Estimated by a model fitted to DFT

When Re on interstitial sites in charge state 0 in ZnSe (F-43m) (zinc-blende) is calculated with ML-predicted r2SCAN, the diffusion barrier is 0.95 eV.
When substitutional Ta on the Ga sublattice diffusing with a Ga vacancy [0] in zinc-blende GaSb is calculated with surrogate HSE06, the migration energy is 1.99 eV.
When interstitial Mo atoms [+1] in Al2O3 (corundum) is calculated with ML-HSE06, the hopping barrier for long-range diffusion is 2.99 eV.
When iron hopping via vacancies in SiC (F-43m) (3C, on C's site, paired with a vacancy of C, charge -2) is calculated with ML-estimated HSE06, the kinetic barrier to long-range diffusion is 4.61 eV.
When migration of interstitial Ni in AlN (P63mc) (wurtzite, charge +1) is calculated with estimated r2SCAN, the migration barrier is 1.02 eV.
When Cr migration by the interstitial mechanism in MgO (Fm-3m) (rock-salt, charge 0) is calculated with ML-r2SCAN, the migration barrier is 0.36 eV.
When N_i in charge state +1 in SrTiO3 (I4/mcm) (tetragonal) is calculated with ML-estimated r2SCAN, the migration barrier is 1.11 eV.
We ran ML-estimated r2SCAN on W(i)^+6 in ZrO2 (P42/nmc) (tetragonal) and found that its diffusion barrier is 2.65 eV.
When tungsten migration by the interstitial mechanism in BeO (P63mc) (wurtzite, charge +2) is calculated with ML-estimated r2SCAN, the diffusion barrier is 2.3 eV.
We ran ML-r2SCAN on the interstitial Hf atom, q = +1 in rhombohedral YOF and found that its migration barrier is 1.78 eV.
We ran ML-predicted r2SCAN on the interstitial F atom, q = +1 in MoS2 (P63/mmc) (bulk 2H) and found that its migration barrier is 1.27 eV.
We ran ML-predicted HSE06 on Pt on interstitial sites, q = +4 in GeO2 (rutile) and found that its migration barrier is 2.09 eV.